Crystal  Symmetry  Case  Theory  Result
C28H28P6  Pm  -  ML-r2SCAN meta-GGA  isotope-pure κ_ph at T = 300 K, averaged over directions (BTE, r2SCAN) 1.46 W/(m K)
InAlS3  P31c, No. 159  temp. 300 K  ML-r²SCAN+rVV10  lattice thermal conductivity without isotope scattering 6.3 W/(m K)
Ag4SiP8  I41/a, No. 88  temp. 300 K  ML-r²SCAN+rVV10  lattice thermal conductivity without isotope scattering 0.79 W/(m K)
MoO(FO4)  Cc, No. 9  temp. 300 K  ML-r²SCAN+U  lattice thermal conductivity without isotope scattering 2.11 W/(m K)
CaWO4 (calcium wolframate)  P6422, No. 181  temp. 300 K  ML-r2SCAN meta-GGA  lattice thermal conductivity without isotope scattering 2.31 W/(m K)
Cu2MgSnSe4 (copper magnesium tin selenide)  Pmn21, No. 31  -  ML-r2SCAN meta-GGA  isotope-pure κ_ph at T = 300 K, averaged over directions (BTE, r2SCAN) 4.2 W/(m K)
Rb2CoS2  Ibam, No. 72  temp. 300 K  ML-r²SCAN+rVV10  lattice thermal conductivity without isotope scattering 1.48 W/(m K)
ScAl7Sb8  F-43m, No. 216  temperature: 300  ML-r²SCAN+rVV10  isotope-pure κ_ph at T = 300 K, averaged over directions (BTE, r2SCAN) 21.9 W/(m K)
Na2AuAs  Cmcm  at 300 K  ML-r²SCAN+rVV10  lattice thermal conductivity without isotope scattering 1.35 W/(m K)
MoB2S4  R-3m, No. 166  -  ML-r2SCAN meta-GGA  isotope-pure κ_ph at T = 300 K, averaged over directions (BTE, r2SCAN) 115 W/(m K)
TlIn5S8  C2/m, No. 12  temperature: 300  ML-r2SCAN meta-GGA  isotope-pure κ_ph at T = 300 K, averaged over directions (BTE, r2SCAN) 0.62 W/(m K)
Y2MoO6  C2/c  -  ML-r2SCAN meta-GGA  isotope-pure κ_ph at T = 300 K, averaged over directions (BTE, r2SCAN) 2.87 W/(m K)